compound & space group & functional & estimated band gap [eV] \\
\hline
Ca15Si3Sn5Ge2N10 & P2_1/c & ML-HSE06 & 0.69 \\
BiAsP4Se6O6F2 & P-1 & ML-DD-r²SCANH & 3.62 \\